ML estimates for possibly hypothetical materials (not first-principles results)

According to ML-r²SCAN+rVV10 and r²SCAN, Rb2PbCl4 in I4/mmm has a Fröhlich α (electrons) of 4.8.
At the ML-r²SCAN+rVV10 and r²SCAN level, Ca2SnS3 in Immm shows a Fröhlich α (electrons) of 1.60.
According to ML-r²SCAN+rVV10 and r²SCAN, Cs2WSeS2 in C2/m has a Fröhlich α (electrons) of 4.3.
According to ML-r²SCAN+rVV10 and r²SCAN, GePbS2 in I4_1/a has a Fröhlich α (electrons) of 1.04.
According to ML-DFT (r2SCAN), TbYO3 in Pnma has a Fröhlich α (electrons) of 3.08.
At the ML-DFT (r2SCAN) level, CsF in Fm-3m shows a Fröhlich α (electrons) of 4.6.
At the ML-DFT (r2SCAN) level, Dy2YMo3IO13 in Pmn2_1 shows a Fröhlich α (electrons) of 4.7.
According to ML-DFT (r2SCAN), CaMoO4 (calcium molybdenum oxide) in P2_1/c has a Fröhlich α (electrons) of 7.6.
According to ML-DFT (r2SCAN), Ba4Sr2Te9O24 in P321 has a Fröhlich α (electrons) of 6.0.
According to ML-DFT (r2SCAN), YGdO2Se in P2_1/m has a Fröhlich α (electrons) of 2.65.
At the ML-DFT (r2SCAN) level, Rb2Ca3Mg3Se5S6 in R-3m shows a Fröhlich α (electrons) of 1.88.
At the ML-DFT (r2SCAN) level, Ca2ScGaO5 in Ima2 shows a Fröhlich α (electrons) of 2.06.
At the ML-DFT (r2SCAN) level, Pb3GeO5 in P2_1 shows a Fröhlich α (electrons) of 2.41.
At the ML-DFT (r2SCAN) level, As3P2Rh5S5 in P-62c shows a Fröhlich α (electrons) of 0.144.
At the ML-DFT (r2SCAN) level, KZnIO6 in P312 shows a Fröhlich α (electrons) of 3.03.
According to ML-DFT (r2SCAN), ZnRh2SiS6 in Cm has a Fröhlich α (electrons) of 0.356.
At the ML-r²SCAN+rVV10 and r²SCAN level, NaMg4As3 in P4/mmm shows a Fröhlich α (electrons) of 0.96.
According to ML-DFT (r2SCAN), Ra2SrMn2O7 in I4/mmm has a Fröhlich α (electrons) of 1.64.
According to ML-r²SCAN+rVV10 and r²SCAN, BiSe2 (bismuth diselenide) in C2/m has a Fröhlich α (electrons) of 0.64.
According to ML-DFT (r2SCAN), Ba3Sr2Si2N6 in C2/c has a Fröhlich α (electrons) of 1.75.
According to ML-r²SCAN+rVV10 and r²SCAN, Ac2SiS5 in P3_121 has a Fröhlich α (electrons) of 2.26.
At the ML-r²SCAN+rVV10 and r²SCAN level, K2PdCl6 (dipotassium hexachloropalladate) in Fm-3m shows a Fröhlich α (electrons) of 2.39.
According to ML-DFT (r2SCAN), Ba2CaSn2O7 in I4/mmm has a Fröhlich α (electrons) of 2.21.
At the ML-r²SCAN+rVV10 and r²SCAN level, Mg2Sr2P2Se in P2_1 shows a Fröhlich α (electrons) of 1.20.
At the ML-DFT (r2SCAN) level, Mg4Si4H11 in P1 shows a Fröhlich α (electrons) of 1.57.
At the ML-r²SCAN+rVV10 and r²SCAN level, ZrTe3Mo3W2Se9 in P2_1 shows a Fröhlich α (electrons) of 0.092.
At the ML-DFT (r2SCAN) level, YSmO2Se in P21/m shows a Fröhlich α (electrons) of 2.34.
At the ML-DFT (r2SCAN) level, Na4Rh3Ge3O12I in P-43n shows a Fröhlich α (electrons) of 3.36.
According to ML-DFT (r2SCAN), Na2CdPd2O6 in C2/m has a Fröhlich α (electrons) of 1.83.
At the ML-DFT (r2SCAN) level, Ba4Ca3Se3ClF8 in P2_1 shows a Fröhlich α (electrons) of 7.0.
At the ML-DFT (r2SCAN) level, Ti7BeZn28Cd4Te33 in I-42m shows a Fröhlich α (electrons) of 0.72.
According to ML-r²SCAN+rVV10 and r²SCAN, Ca8Ge4Te3Se9 in Immm has a Fröhlich α (electrons) of 1.21.